A fitted model's guesses (not simulated directly)

Calculations on C13H17NO2S in No. 2 with ML-r²SCAN+rVV10 yield an estimated band gap of 3.7 eV.